CaIr₂Ga₂B (space group #123) by ML-r²SCAN → volume 16.0 Å³ per atom
Pb₂PuRuO₆ (space group #14) by ML-r2SCAN and HSE06 → strongest infrared line's intensity 1934 km/mol
IrPt₃Si₂ (space group #115) by ML-r²SCAN → states at Fermi level 0.243 per eV per atom
La₂SiO₄S (space group #57) by ML-r2SCAN shifted to the HSE06 gap → refractive index at 589 nm (along c) 2.12
SrCr2SnGe2O12 (space group P1) by ML-r2SCAN+U → largest spin moment within a sphere 1.23 μB
Ni2WMoO8 (space group I-4) by ML-r²SCAN → largest longitudinal e 0.23 C/m²
Rb₂TeS₄ (space group #14), absolute temperature 300 K by ML-r²SCAN → median speed (heat carriers) 1.50 km/s
Ca3As2O8 (space group I41/a), at 300 K by ML-r²SCAN → isochoric heat capacity 2.49 MJ/(m³ K)
CuAlSnS4 (space group I-4), interstitial Ni by ML-r2SCAN, against HSE06's band edges → defect's deepest level, from the nearer band edge 0.96 eV
K4BaTi2Si10B2O30 (space group P-1) by ML-r²SCAN → cohesive energy 6.23 eV/atom
Sc₂SZn₆ (space group #12) by ML-r²SCAN → interband ε2 (5 eV) 7.77
Ca₉Sn₄ (space group #87) by ML-r²SCAN → magnetic moment 0.014 μB per atom
Ca6Y3Zn4Ag3Rh7 (space group Immm) by ML-r²SCAN → reflectance (650 nm) 59.6 %
Pd₅In₂Sb (space group #17) by ML-r²SCAN → permittivity at 633 nm (ε1) -6.9
EuSe (space group #225) by ML-r2SCAN+rVV10 → elastic constant (C11) 135 GPa
HAsSiO5 (space group P21/c) by ML-r2SCAN+rVV10 → highest longitudinal phonon frequency at gamma 3300 cm-1